Estimates, from a fitted model

Columns: ML-estimated band gap [eV]; ML-estimated Young's modulus [GPa]; ML-estimated Debye temperature Θ_D [kelvin]; ML-estimated thermal conductivity λ [W/(m K)]; ML-estimated melting point [K]
Na0.85H0.15CeGa4Se8 is 2.1 48.0 210 0.92 1200
K3Sr12Bi3Br2O17 is 3.2 75 280 1.00 1700
K1.25Bi7.1Sc0.15Pb3.5Se15 is 0.49 47.6 170 0.62 1100
AlAgGeSe4 is 2.2 49.7 210 0.71 1000
Sn2SbTe0.47S1.53I3 is 1.4 24.8 140 0.438 680
zinc vanadium oxide (ZnVO4) is 2.5 90 410 2.89 1100
Tl2Sn(SbSe3)2 is 0.9 32.4 150 0.484 750
strontium holmium gallium oxide (Sr3HoGaO6) is 4.9 149 400 1.58 2000
AgIn3Sb2Se2 is 0.34 44.8 190 1.59 990
LiInCl0.6Br3.4O12 is 5.2 34.9 240 1.26 600
lithium magnesium germanide (Li2MgGe) is 0.9 81 460 3.43 1200
Eu4Si2Cl2O9 is 3.0 128 370 4.34 1800
Pr3C0.2Os0.8O7 is 1.4 152 370 1.60 2000
BaTaPS2 is 0.65 82 260 1.22 1800
cesium copper magnesium chloride (CsCu0.4Mg0.6Cl3) is 2.8 27.6 190 0.84 800
tetragonal molybdenum tungsten oxide (Mo0.4W0.6O3) (space group P4/nmm, no. 129) is 2.4 180 400 5.8 1500
RbPrTe1.2Se0.8 is 2.3 46.0 190 1.38 1500
silver indium magnesium sulfide (Ag3In3Mg2S8) is 2.3 45.2 220 1.05 1200
RbNa2InSb2S6 is 2.2 32.7 200 0.70 870
potassium scandium bismuth selenide (K3Sc0.01Bi0.99Se3) is 1.7 23.1 150 0.66 970
K2Bi3Au2I3O15 is 2.5 52 210 0.77 910
Bi1.84Sb0.16O3 is 2.9 73 230 1.00 1100
HoGeHS4 is 2.9 56 270 1.57 1100
Mn2Ge3SrO9 is 3.4 113 430 2.36 1500
Ba2PBiO6 is 3.3 84 290 1.21 1600
Al0.98Ga1.02O3 is 6.1 325 740 12.6 2000
Sr4P2Te is 1.6 63 240 1.23 1800
manganese cobalt rhenium oxide (Mn2CoReO6) is 1.3 132 390 2.88 1400
ordered InP0.75As0.25 is 1.1 82 280 17.5 1300
zinc beryllium selenide (Zn0.41Be0.59Se) is 3.9 103 350 9.3 1700
Rb0.85Na0.15InTe3O8 is 3.9 50 240 1.14 1100
Mg(YO2)2 is 5.9 182 530 5.2 2400